Estimated by a model fitted to DFT

{"compound": "wurtzite gallium mononitride", "system": "Zn_Ga–La_Ga pair", "method": "surrogate hybrid DFT (HSE06)", "binding energy (positive if they attract) (La_Ga(+1) + Zn_Ga(0) → La_Ga–Zn_Ga(+1)) [eV]": 0.49}
{"compound": "cubic Y2O3", "space_group": "Ia-3", "system": "Sc on Y's site next to Zr on Y's site", "method": "ML-hybrid DFT (HSE06)", "binding energy (positive if they attract) (Sc_Y(0) + Zr_Y(+1) → Sc_Y–Zr_Y(+1)) [eV]": 0.1}
{"compound": "bixbyite diindium trioxide", "system": "Sc_In–Mo_In pair", "method": "estimated hybrid DFT (HSE06)", "remark": "shallow levels aren't counted", "transition level above valence band (+2/+1) [eV]": 2.39}
{"compound": "monoclinic zirconium(IV) oxide", "space_group": "P2_1/c, no. 14", "system": "W_Zr–P_Zr pair", "method": "estimated hybrid DFT (HSE06)", "remark": "shallow levels aren't counted", "transition level above valence band (+2/+1) [eV]": 3.55}
{"compound": "4H-carborundum", "system": "complex formed by a substitutional vanadium impurity at the Si site and a substitutional vanadium impurity at the Si site", "method": "ML-predicted hybrid DFT (HSE06)", "binding energy (positive if they attract) (vanadium_Si(+1) + vanadium_Si(+1) → vanadium_Si–vanadium_Si(+2)) [eV]": -0.3}
{"compound": "bixbyite scandium sesquioxide", "space_group": "Ia-3, no. 206", "system": "Sc-vacancy-assisted migration of Sc-site Cu, net charge -5", "method": "ML-hybrid DFT (HSE06)", "migration barrier [eV]": 2.14}
{"compound": "CaF2", "space_group": "Fm-3m", "system": "P on Ca's site next to Si on Ca's site", "method": "ML-predicted hybrid DFT (HSE06)", "binding energy (positive if they attract) (Fermi level at the conduction band's bottom) [eV]": 0.94}
{"compound": "θ-aluminum(III) oxide", "space_group": "C2/m, no. 12", "system": "migration of the C interstitial, net charge +4", "method": "ML-estimated hybrid DFT (HSE06)", "migration barrier [eV]": 1.69}
{"compound": "diamond-cubic germanium", "system": "Pt_Ge–P_Ge pair", "method": "estimated hybrid DFT (HSE06)", "binding energy (positive if they attract) (Fermi level at the conduction band's bottom) [eV]": 0.84}
{"compound": "rutile GeO2", "space_group": "P42/mnm", "system": "Al on Ge's site next to interstitial F", "method": "ML-hybrid DFT (HSE06)", "binding energy (positive if they attract) (Fermi level at mid-gap) [eV]": -0.18}
{"compound": "polar orthorhombic hafnium(IV) oxide", "space_group": "Pca2_1, no. 29", "system": "O-vacancy-assisted migration of O-site C, doubly positive", "method": "ML-DFT (r2SCAN)", "migration barrier [eV]": 1.49}
{"compound": "zircon-type ZrSiO4", "system": "Fe_i–Cu_i pair", "method": "ML-predicted hybrid DFT (HSE06)", "remark": "shallow levels aren't counted", "transition level above valence band (+3/+2) [eV]": 2.1}
{"compound": "sinoite (disilicon dinitride oxide)", "system": "V_O–Mg_Si pair", "method": "estimated hybrid DFT (HSE06)", "remark": "shallow levels aren't counted", "transition level above valence band (+1/0) [eV]": 0.51}
{"compound": "hexagonal La2O3", "space_group": "P-3m1", "system": "Be on La's site next to interstitial O", "method": "ML-predicted hybrid DFT (HSE06)", "binding energy (positive if they attract) (between neutral defects) [eV]": 0.48}
{"compound": "elemental silicon-I", "system": "Zr_Si–Ge_Si pair", "method": "ML-predicted hybrid DFT (HSE06)", "binding energy (positive if they attract) (Ge_Si(0) + Zr_Si(0) → Ge_Si–Zr_Si(0)) [eV]": 0.08}
{"compound": "molybdenite (moly disulfide)", "space_group": "P6_3/mmc, no. 194", "system": "Si_Mo–Nb_Mo pair", "method": "ML-estimated hybrid DFT (HSE06)", "binding energy (positive if they attract) (between neutral defects) [eV]": 0}
{"compound": "rutile titanium(IV) oxide", "space_group": "P4_2/mnm, no. 136", "system": "migration of the F interstitial, singly positive", "method": "surrogate DFT (r2SCAN)", "migration barrier [eV]": 1.5}
{"compound": "zinc-blende aluminium arsenide", "space_group": "F-43m, no. 216", "system": "Ti_Al–Ca_Al pair", "method": "estimated hybrid DFT (HSE06)", "binding energy (positive if they attract) (Fermi level at the valence band's top) [eV]": 0.18}
{"compound": "hafnium zirconate (HfZrO4)", "space_group": "Pc, no. 7", "system": "La_Hf–Ca_Zr pair, long-range-ordered alloy", "method": "ML-hybrid DFT (HSE06)", "binding energy (positive if they attract) (Fermi level at mid-gap) [eV]": -0.21}
{"compound": "2H-WSe2", "space_group": "P63/mmc", "system": "Na on W's site next to Si on Se's site", "method": "ML-estimated hybrid DFT (HSE06)", "binding energy (positive if they attract) (Fermi level at mid-gap) [eV]": 1.19}
{"compound": "β-trisilicon tetranitride", "system": "Be_i–Si_N pair", "method": "surrogate hybrid DFT (HSE06)", "binding energy (positive if they attract) (Fermi level at mid-gap) [eV]": 2.16}
{"compound": "wurtzite aluminium nitride", "space_group": "P6_3mc, no. 186", "system": "Sc_Al–Ga_N pair", "method": "ML-predicted hybrid DFT (HSE06)", "remark": "shallow levels aren't counted", "transition level below conduction band (0/-1) [eV]": 2.09}
{"compound": "indium gallium zinc oxide (InGaZnO4)", "space_group": "P2/m, no. 10", "system": "W_In–Na_In pair, long-range-ordered alloy", "method": "ML-estimated hybrid DFT (HSE06)", "remark": "shallow levels aren't counted", "transition level above valence band (+2/+1) [eV]": 0.06}
{"compound": "zinc-blende SiGe", "system": "La_Ge–Ga_Si pair, long-range-ordered alloy", "method": "surrogate hybrid DFT (HSE06)", "remark": "shallow levels aren't counted", "transition level above valence band (+1/0) [eV]": 0.09}